These calculated values have been blurred a little, so none is exact

At the approximate HSE06 level, Mn diffusing interstitially in orthorhombic disilicon dinitride oxide (q=+2, unpaired electrons: 5) shows a migration barrier (along [0 0 1]) of 0.47 eV.

At the approximate r²SCAN level, v$_{Rh}$-mediated In$_{Rh}$ diffusion in fcc rhodium metal shows a migration barrier (in all three dimensions) of 2.54 eV.